| compound | symmetry | theory | ε_1 at 633 nm |
|---|---|---|---|
| Pr2Mn5FeCoGe5 | F-43m | ML-r2SCAN | 4.4 |
| SrNi2Zn | P63/mmc | ML-r2SCAN | -1.1 |
| PtN2Al6 | P-62m | ML-r2SCAN | -0.1 |
| Hf5Ag2Si2 | I4/mmm | ML-r2SCAN | -0.1 |
| Ir4ZnLu3 | Pmmm | ML-r2SCAN | -6.8 |
| Sc8MnPd2B | P2/m | ML-r2SCAN | -1.1 |
| LaTiAs2Si | I-4m2 | ML-r2SCAN | 7.1 |
| Ca2Ir4InBi3 | P-4m2 | ML-r2SCAN | -2.1 |
| Ca5Ir2Au | I4/mcm | ML-r2SCAN | -0.7 |
| Ti3Zn2 | I4/mmm | ML-r2SCAN | 0.4 |
| Y3PtGa5 | P-62m | ML-r2SCAN | 7.8 |
| ScZr6In | P4/mmm | ML-r2SCAN | -5.9 |